Predictions of a model fitted to DFT for materials that may not exist (not calculations):

ML-r²SCAN+rVV10 run on melt-quenched amorphous Y2O3-TiO2-ZrO2 (33.3 mol% Y2O3 and 24 mol% ZrO2, balance TiO2) (remark: a learned potential made the glass) finished: formation energy per atom = -3.7 eV/atom
ML-DFT (r2SCAN) run on CaPd4Ga6 (P-6m2), Ca–Pd antisite pair, charge: 0 finished: formation energy of a pair of neighbouring anti-site defects = 2.0 eV
ML-DFT (r2SCAN) run on a-Co58B29Zr13 (remark: a learned potential made the glass; the modulus is about 15% above a fully relaxed glass's) finished: elastic modulus = 186 GPa
ML-r²SCAN+rVV10 run on amorphous Si82B9Fe9 oxide (remark: a learned potential made the glass) finished: density ρ = 2.3 g/cm^3